The material of interest, Sr2Ca2Si2H2O9, has an ML-estimated longitudinal velocity of 5.7 mm/μs.
The room-temperature ML-estimated compressional wave velocity for Ni0.2Co0.8Se is approximately 4.28 km/sec.